README: all listed values are machine-learned estimates of what the stated method would give and should not be cited as calculations or measurements. Some random noise has been added.

Estimated r2SCAN best-site segregation energy for the Mg-on-Si substitution at the interface of SiGe(001) with an overlayer of Ir2Si (remark: an idealized interface): about -2.7 eV.
With exchange and correlation described by estimated r2SCAN, the segregation energy (negative when the best interface site is more stable than a site inside the semiconductor) for an interface between TaNi2Ga and Si(110) containing substitutional Zn on the Si site (remark: an idealized interface) is -1.6 eV.
The estimated r2SCAN number for the segregation energy per atom (most stable interface position minus a position inside the semiconductor) of one B atom in an interstitial position where VGe2 meets Si(111) (remark: an idealized interface) is -3.7 eV.
According to estimated r2SCAN, the bulk-to-interface transfer energy (dopant energy at the best interface site minus that in the semiconductor) for a single Te atom replacing Ge at the buried interface of Mo8P5-covered Ge(001) (remark: an idealized interface) equals about -2.3 eV.
This section concerns the Ta_i defect at the junction of amorphous Y0.9Hf0.1O1.55 and SiGe3(001) (remark: an idealized interface; a learned potential made the glass), whose interfacial segregation energy in estimated r2SCAN is -4.00 eV.
The predicted energy of segregation (dopant at the optimal interface site minus dopant in the semiconductor) for a substitutional Te atom placed at the Lu (hcp)-on-Si(111) interface (remark: an idealized interface), using estimated r2SCAN, is -2.2 eV.
For the bulk-to-interface transfer energy (dopant energy at the best interface site minus that in the semiconductor) for Zr2Ag (relaxed from COD 1509570) on Ge(001) with interstitial Cr at the interface (remark: an idealized interface), the estimated r2SCAN value is -2.73 eV.
With exchange and correlation described by estimated r2SCAN, the segregation energy (energy change on moving the dopant from inside the semiconductor to its most stable interface site) for the Ru/Ge(001) heterointerface hosting a single In atom replacing Ge (remark: an idealized interface) is -1.24 eV.
As for an extra Mo atom between lattice sites placed at the Tl-on-Ge(001) interface (remark: an idealized interface), the segregation energy per atom (most stable interface position minus a position inside the semiconductor) with estimated r2SCAN comes out at -1.1 eV.
For Mg substituting for Si sitting between the K film and the Si(001) surface (remark: an idealized interface), the interfacial dopant segregation energy expected from estimated r2SCAN is about -2.2 eV.
If estimated r2SCAN is used for a single S interstitial at the NiGe/Si(001) interface (remark: an idealized interface), the resulting segregation energy (dopant energy at the best interface site minus that inside the semiconductor) is about -3.3 eV.
In this work, the interface segregation energy (lowest-energy interface site minus semiconductor bulk site) for the Sc interstitial at the junction of amorphous Ho2Si2O7 and Si(001) (remark: an idealized interface; a learned potential made the glass) at the estimated r2SCAN level is -6.49 eV.
